Task: estimate the ML-r²SCAN result for Pt₂NbSb₂ (space group P3̄m1).
Answer: minimum plasma frequency 2.98 eV

Q: What does ML-r²SCAN give for La4In3Sn (space group R-3m)?
A: The minimum plasma frequency is 3.04 eV.